Estimates for ideal, clean interfaces

According to ML-estimated r²SCAN+rVV10, hexagonal Zn(0001) on top of hexagonal TaSi₂(101̄1) has a work of separation W_sep of 2.09 J/m².
According to ML-estimated r²SCAN+rVV10, Fm-3m NdSb(100) on P4/mmm CuAu(001) has a work of separation W_sep of 2.04 J/m².
According to ML-estimated r²SCAN+rVV10, P63/mmc NbSe2(0001) on Pm-3n Cr3Si(111) has a work of separation W_sep of 2.31 J/m².
At the ML-estimated r²SCAN+rVV10 level, tetragonal Zr₂Ni(211) on top of cubic ZrIr₃(100) shows a work of separation W_sep of 5.78 J/m².
At the ML-estimated r²SCAN+rVV10 level, cubic Pd(111) on top of tetragonal MoO₂(001) shows a work of separation W_sep of 2.13 J/m².
According to ML-estimated r²SCAN+rVV10, cubic YbHg(100) on top of orthorhombic Pt₃Ge₂(101) has a work of separation W_sep of 3.05 J/m².
According to ML-estimated r²SCAN+rVV10, monoclinic MnPS₃(001) on top of monoclinic InNbO₄(110) has a work of separation W_sep of 0.3 J/m².
At the ML-estimated r²SCAN+rVV10 level, tetragonal Nb₅Te₄(110) on top of orthorhombic Ta₃N₅(001) (remark: this method failed a lab check: work of separation) shows a work of separation W_sep of 1.02 J/m².